| compound | space group | functional | remark | result |
|---|---|---|---|---|
| non-crystalline aluminum titanium germanium oxide (Al0.52Ti0.37Ge0.11O1.74) | - | ML-r2SCAN+rVV10 | a learned potential made the glass | Young's modulus 133 GPa |
| LiZr2S4 | Fd-3m | ML-r2SCAN+rVV10 | - | estimated energy band gap 0.00 eV |
| non-crystalline TeLaON (27.4 at.% Te, 9.6 at.% La, 50.4 at.% O and 12.6 at.% N) | - | an ML model of a learned potential | - | ρ 5.06 g/cm³ |
| TaRuIrGa | F-43m | ML-r2SCAN meta-GGA | - | E_form -0.54 eV/atom |
| monolayer ZrSe2 on Sb(01-12) | - | ML-r2SCAN+rVV10 | - | unrelaxed interfacial cleavage energy 0.36 J m⁻² |
| junction between BiGaO3 and PbSnO3 on LaScO3(001) | - | an ML model of a dielectric-dependent hybrid with spin–orbit coupling | this method failed a lab check | valence band step from the second layer to the first layer 0.27 eV |
| cubic TiCrRuAl | #216 | ML-r2SCAN meta-GGA | - | shear modulus G 111 GPa |
| film of Sb(0001) on cubic CdS(111)A, fit 3 | - | ML-r2SCAN+rVV10 with HSE06 band edges | this method failed a lab check | Schottky barrier to the conduction band 0.81 eV |